Estimates, from a fitted model

Table. ML-estimated lattice parameter a [nm].
P4/mnc CsK5S4Cl2O12 is 0.768
I4/mmm DyV2Ni2 is 0.5213
CuAl$_{0.41}$Ga$_{0.59}$O$_{2}$ (#166) is 0.2946
Fe$_{1.8}$Hf$_{7.2}$Mo$_{4}$NiO$_{0.84}$ (#194) is 0.688
Ca$_{0.94}$Ti$_{0.06}$SbFe (#216) is 0.6249
LuFe$_{8.04}$Ga$_{3.96}$ (#139) is 0.811
sodium lanthanum oxide (#166) is 0.3805
Rb$_{2}$Fe$_{3}$V$_{2}$CO$_{11}$ (#176) is 0.773